Estimates from a network trained on simulations for materials that may not exist

At the ML-r²SCAN+rVV10 level, K2HfI2Br4 [I4/mmm] shows a hole eff. mass of 1.27 m_e.